YHfSc2Al2(1 1 -1) surface (space group Cm, monoclinic) was studied in ML-RPBE, where its E_vac − EF equals 3.3 eV.